Machine-learning estimates, not calculations

Calculations on a complex of Br on the Si site and Pd substituting for Ge in zinc-blende SiGe (F-43m) (an ordered alloy) with ML-HSE06 (remark: shallow levels aren't counted) yield a (+1/-1) level measured from the valence band maximum of 0.8 eV.
Calculations on the As_In-B_In pair in zinc-blende InP with ML-HSE06 yield a binding energy when E_F lies at the conduction band's bottom of 0.13 eV.
Calculations on Pt substituting N and migrating via a N vacancy in TiN (rock-salt) with surrogate r2SCAN yield a hopping barrier for long-range diffusion of 3.61 eV.
Calculations on a single Al atom replacing Ga and Zn on the Ga sublattice side by side in cubic GaAs with surrogate HSE06 yield a binding energy (attraction positive) for Al_Ga(0) + Zn_Ga(-1) → Al_Ga–Zn_Ga(-1) of 0 eV.
With estimated r2SCAN, we obtain for mobile interstitial Re [+2] in TiO2 (P42/mnm) (rutile) a migration barrier of 2.23 eV.
With ML-predicted HSE06, we obtain for the first-neighbour pair formed by one K atom in an interstitial position and W at a site normally held by Hf in monoclinic HfO2 a charge-conserving binding energy for W_Hf(-1) + K_i(-1) → W_Hf–K_i(-2) of 1.29 eV.
With surrogate HSE06, we obtain for the As_Si-S_C pair in 4H-SiC (P63mc) (remark: shallow levels aren't counted) a ε(+3/+2) referenced to the valence band edge of 1.29 eV.
Calculations on the O_As-H_i complex in CuAu-I ordered InGaAs2 (P-4m2) (an ordered alloy) with ML-HSE06 yield a binding energy of the neutral pair of 0.88 eV.
Calculations on the +1 state of N interstitial in cuprite Cu2O with surrogate r2SCAN yield a long-range migration barrier of 1 eV.
With ML-DFT (r2SCAN), we obtain for interstitial vanadium diffusion in wurtzite BeO (charge state +2) a migration barrier of 1.94 eV.
Calculations on Cu on Mo's site next to a vacancy of S in bulk 2H-MoS2 with estimated HSE06 yield an equilibrium binding energy at mid-gap of 1.4 eV.
With ML-estimated HSE06, we obtain for Mo on W's site next to Ta on W's site in bulk 2H-WS2 a binding energy (positive if they attract) (Mo_W(0) + Ta_W(-1) → Mo_W–Ta_W(-1)) of -0.16 eV.
With ML-r2SCAN, we obtain for interstitial Ba with charge +2 in CaF2 (fluorite-type) a hopping barrier for long-range diffusion of 2.45 eV.
Calculations on the Zn-on-O substitution as a nearest neighbour of Sn substituting for In in InGaZnO4 (P2/m) (an ordered alloy) with ML-estimated HSE06 yield an energy gain upon Sn_In(+1) + Zn_O(-1) → Sn_In–Zn_O(0) of 0.91 eV.
With surrogate HSE06, we obtain for a nearest-neighbor pair of an extra, interstitial beryllium atom and indium substituting for germanium in germanium a binding energy for In_Ge(-1) + Be_i(0) → In_Ge–Be_i(-1) of 0.25 eV.
Calculations on a nearest-neighbor pair of oxygen in place of one nitrogen atom and lanthanum on the boron site in h-BN (P63/mmc) with surrogate HSE06 yield a binding energy of the +1 complex of 2.12 eV.